Estimated by a model fitted to DFT

monoclinic HfO2 (P21/c), Be on Hf's site next to Y on Hf's site
functional: ML-predicted hybrid DFT (HSE06)
remark: shallow levels aren't counted
transition level ε(+2/+1) measured from the VBM: 0.18 eV

4H-SiC (P63mc), N on Si's site next to Zn on Si's site
functional: ML-hybrid DFT (HSE06)
remark: shallow levels aren't counted
transition level ε(0/−1) measured from the VBM: 0.67 eV

wurtzite gallium(III) nitride, diffusion of the Cd_Ga-Vac_Ga complex, 4- charge state
functional: estimated DFT (r2SCAN)
migration barrier: 2.22 eV

theta-Al2O3 (C2/m), N on O's site next to interstitial Be
functional: ML-hybrid DFT (HSE06)
pair binding energy (energy cost of separating the pair) for neutral defects: 3.16 eV